Machine-learning estimates, not calculations

| compound | symmetry | system | theory | result |
|---|---|---|---|---|
| wurtzite ZnO | P63mc | C on Zn's site next to Sb on Zn's site | surrogate hybrid DFT (HSE06) | binding energy of the complex ((C_Zn-Sb_Zn)⁺ from C_Zn⁰ + Sb_Zn⁺, isolated defects minus complex) 1.27 eV |
| o-hafnium(IV) oxide | Pca2₁ | bromine-sulfur pair (Br_O–S_O) | surrogate hybrid DFT (HSE06) | binding energy of the complex ((Br_O-S_O)³⁻ from Br_O⁻ + S_O²⁻, isolated defects minus complex) 0.66 eV |